# Approximate values from a learned model for possibly hypothetical materials (not calculations)

ML-r²SCAN run on BiGa₃(BO₃)₄ (space group P2₁), neutral B monovacancy (V_B), B-rich chemical potentials finished: energy of formation = 9.52 eV
ML-r²SCAN run on Bi₃OS₂I₃ (space group P31m), neutral S monovacancy (V_S), S-rich chemical potentials finished: energy of formation = 2.10 eV
ML-r²SCAN run on Hf₅Y₃C (space group P6₃/mcm), neutral C monovacancy (V_C), C-rich chemical potentials finished: energy of formation = 1.68 eV
ML-r²SCAN run on UTiB₄ (space group Pbam), neutral Ti monovacancy (V_Ti), Ti-rich chemical potentials finished: energy of formation = 4.25 eV
ML-r²SCAN run on sodium metabismuthate (NaBiO₃) (space group R-3), neutral O monovacancy (V_O), O-rich chemical potentials finished: energy of formation = 1.62 eV
ML-r²SCAN run on Fe₂Ir₄Pt₃ (space group Cmmm), neutral Pt monovacancy (V_Pt), Pt-rich chemical potentials finished: energy of formation = 1.64 eV
ML-r2SCAN+rVV10 run on CsCa₆SrBi₃Te₃ (space group R3), neutral Te monovacancy (V_Te), Te-rich chemical potentials finished: energy of formation = 4.65 eV
ML-r²SCAN run on ScNi2Pb2 (space group Cmcm), neutral Ni vacancy, Ni-rich finished: energy of formation = 0.45 eV
ML-r²SCAN run on La₃CrGeSe₃ (space group Cc), neutral Cr monovacancy (V_Cr), Cr-rich chemical potentials finished: energy of formation = 0.08 eV
ML-r²SCAN run on ordered BeCdTe₁.₅Se₀.₅ (space group P-4m2), neutral Te monovacancy (V_Te), Te-rich chemical potentials finished: energy of formation = 2.49 eV
ML-r2SCAN+rVV10 run on ZnSnAs2 (space group I-42d), neutral Zn vacancy, Zn-rich finished: energy of formation = 2.30 eV
ML-r²SCAN run on Tl₃Ga₇ (space group Im-3m), neutral Ga monovacancy (V_Ga), Ga-rich chemical potentials finished: energy of formation = 0.08 eV
ML-r²SCAN run on CrSi2O5 (space group Pnma), neutral O vacancy, O-rich finished: energy of formation = 5.34 eV
ML-r²SCAN run on Ti₆InSn (space group Pm-3), neutral Ti monovacancy (V_Ti), Ti-rich chemical potentials finished: energy of formation = 1.88 eV
ML-r²SCAN run on Li₂₄Hf₁₂PN₂₃ (space group P31m), neutral N monovacancy (V_N), N-rich chemical potentials finished: energy of formation = 4.41 eV
ML-r²SCAN run on C₆H₈CaO₇ (space group C2/m), neutral H monovacancy (V_H), H-rich chemical potentials finished: energy of formation = 2.23 eV
ML-r²SCAN run on Pr6Zn23P (space group Fm-3m), neutral Pr vacancy, Pr-rich finished: energy of formation = 3.26 eV
ML-r²SCAN run on SrCa2Se6 (space group P-62m), neutral Ca vacancy, Ca-rich finished: energy of formation = 5.80 eV
ML-r2SCAN+rVV10 run on Tl2Zr3S6 (space group C2/m), neutral Zr vacancy, Zr-rich finished: energy of formation = 2.44 eV
ML-r²SCAN run on YCoRh₂ (space group Amm2), neutral Rh monovacancy (V_Rh), Rh-rich chemical potentials finished: energy of formation = 1.13 eV
ML-r²SCAN run on Mg2La7B15 (space group P21/m), neutral B vacancy, B-rich finished: energy of formation = 1.54 eV
ML-r2SCAN+rVV10 run on LiHoTe2 (space group I41/amd), neutral Te vacancy, Te-rich finished: energy of formation = 3.98 eV
ML-r²SCAN run on MnNbC2 (space group R-3m), neutral C vacancy, C-rich finished: energy of formation = -0.29 eV
ML-r²SCAN run on Hf₅C₄ (space group R-3m), neutral C monovacancy (V_C), C-rich chemical potentials finished: energy of formation = 2.36 eV
ML-r²SCAN run on Au2HfGa (space group Fm-3m), neutral Hf vacancy, Hf-rich finished: energy of formation = 0.84 eV
ML-r²SCAN run on K₂PbTe₂ (space group Cmc2₁), neutral Te monovacancy (V_Te), Te-rich chemical potentials finished: energy of formation = 2.32 eV
ML-r2SCAN+U run on Ti4Mn3V2Fe4O22 (space group P41), neutral O vacancy, O-rich finished: energy of formation = 3.23 eV
ML-r²SCAN run on AuAlSn₂Sb₄ (space group I-4), neutral Au monovacancy (V_Au), Au-rich chemical potentials finished: energy of formation = 0.67 eV
ML-r²SCAN run on Ti2ScN (space group R3m), neutral Sc vacancy, Sc-rich finished: energy of formation = 3.03 eV
ML-r²SCAN run on molybdenum iron boride (Mo₂FeB₂) (space group P4/mbm), neutral Fe monovacancy (V_Fe), Fe-rich chemical potentials finished: energy of formation = 1.90 eV
ML-r2SCAN+rVV10 run on Rb₃LaCe₂S₆ (space group C2/m), neutral Rb monovacancy (V_Rb), Rb-rich chemical potentials finished: energy of formation = 1.99 eV
ML-r2SCAN+rVV10 run on Ca4Ag3Ni (space group Pmm2), neutral Ni vacancy, Ni-rich finished: energy of formation = 0.20 eV